# Estimates from a network trained on simulations for known or invented materials (not first-principles results)

formula, method, remark, electron barrier [eV]
a-Ca0.6Si0.4O1.02N0.25/In2AsP interface, ML-r2SCAN with hybrid band edges, a learned potential made the glass; this method failed a lab check, 3.1
amorphous Sm0.6B0.4O1.29N0.14 on 4H-SiC, ML-r2SCAN with hybrid band edges, a learned potential made the glass; this method failed a lab check; 4f levels left out, 0.8
a-Zr0.8Ho0.2O1.9/single-layer molybdenum disulfide interface, ML-r2SCAN with hybrid band edges, a learned potential made the glass; this method failed a lab check; 4f levels left out, 2.3
a-Be0.5Sn0.5O1.29N0.14/silicon interface, ML-r2SCAN with hybrid band edges, a learned potential made the glass; this method failed a lab check, -0.4
a-Ge0.7Zr0.3O2/4H-SiC interface, ML-r2SCAN with hybrid band edges, a learned potential made the glass; this method failed a lab check, 0.4
a-Al0.5Dy0.5O1.09N0.27/gallium nitride interface, ML-r2SCAN with hybrid band edges, a learned potential made the glass; this method failed a lab check; 4f levels left out, 1.6
a-ErTaO4/Si3Ge interface, ML-r2SCAN with hybrid band edges, a learned potential made the glass; this method failed a lab check; 4f levels left out, 1.4
a-B2O3/InAlAs2 interface, ML-r2SCAN with hybrid band edges, a learned potential made the glass; this method failed a lab check, 3.9
a-La0.6Pr0.4O1.09N0.27/4H-SiC interface, ML-r2SCAN with hybrid band edges, a learned potential made the glass; this method failed a lab check; 4f levels left out, -0.3
amorphous Sc0.5Y0.5O1.09N0.27 on GaN, ML-r2SCAN with hybrid band edges, a learned potential made the glass; this method failed a lab check, 1.2
a-Nd0.7Y0.3O1.5/indium arsenide interface, ML-r2SCAN with hybrid band edges, a learned potential made the glass; this method failed a lab check; 4f levels left out, 3.1
a-B0.9Be0.1O1.45/4H-SiC interface, ML-r2SCAN with hybrid band edges, a learned potential made the glass; this method failed a lab check, 3.5
a-Ga0.7Ho0.3O1.29N0.14/gallium nitride interface, ML-r2SCAN with hybrid band edges, a learned potential made the glass; this method failed a lab check; 4f levels left out, 0.7
amorphous P0.6Zr0.4O1.7 on monolayer MoS2, ML-r2SCAN with hybrid band edges, a learned potential made the glass; this method failed a lab check, 2.3
a-Ge0.9Nb0.1O2.05/gallium nitride interface, ML-r2SCAN with hybrid band edges, a learned potential made the glass; this method failed a lab check, 1.1
a-Al0.8Er0.2O1.5/SiGe interface, ML-r2SCAN with hybrid band edges, a learned potential made the glass; this method failed a lab check; 4f levels left out, 2.2
a-Si0.6Pr0.4O1.8/InGaAs2 interface, ML-r2SCAN with hybrid band edges, a learned potential made the glass; this method failed a lab check; 4f levels left out, 3.7
a-Hf0.5Sc0.5O1.5N0.17/4H-SiC interface, ML-r2SCAN with hybrid band edges, a learned potential made the glass; this method failed a lab check, 0.5
a-Y0.8Zr0.2O1.6/4H-SiC interface, ML-r2SCAN with hybrid band edges, a learned potential made the glass; this method failed a lab check, 0.1
a-Si0.6Al0.4O1.8/4H-SiC interface, ML-r2SCAN with hybrid band edges, a learned potential made the glass; this method failed a lab check, 2.2
amorphous Ho0.9Hf0.1O0.94N0.4 on GaN, ML-r2SCAN with hybrid band edges, a learned potential made the glass; this method failed a lab check; 4f levels left out, 0.9
a-Ge0.6Ba0.4O1.6/gallium nitride interface, ML-r2SCAN with hybrid band edges, a learned potential made the glass; this method failed a lab check, 1.3
a-BO1.09N0.27/4H-SiC interface, ML-r2SCAN with hybrid band edges, a learned potential made the glass; this method failed a lab check, 3.5
a-La0.6Si0.4O1.7/germanium interface, ML-r2SCAN with hybrid band edges, a learned potential made the glass; this method failed a lab check, 3.4
a-Ba2La2O5/gallium nitride interface, ML-r2SCAN with hybrid band edges, a learned potential made the glass; this method failed a lab check, 1.2
a-Ca0.6Si0.4O1.02N0.25/gallium nitride interface, ML-r2SCAN with hybrid band edges, a learned potential made the glass; this method failed a lab check, 2.0
a-B2Sr2O5/indium phosphide interface, ML-r2SCAN with hybrid band edges, a learned potential made the glass; this method failed a lab check, 2.9
a-Ca0.6Ta0.4O1.6/InGaP2 interface, ML-r2SCAN with hybrid band edges, a learned potential made the glass; this method failed a lab check, 1.9
a-Dy2O3/4H-SiC interface, ML-r2SCAN with hybrid band edges, a learned potential made the glass; this method failed a lab check; 4f levels left out, -0.3
a-Al0.9B0.1N/Ga2AsSb interface, ML-r2SCAN with hybrid band edges, a learned potential made the glass; this method failed a lab check, 1.7
a-Ta0.8In0.2O2.3/gallium nitride interface, ML-r2SCAN with hybrid band edges, a learned potential made the glass; this method failed a lab check, 1.0
amorphous Ti0.9P0.1O2.05 on Ge, ML-r2SCAN with hybrid band edges, a learned potential made the glass; this method failed a lab check, 1.2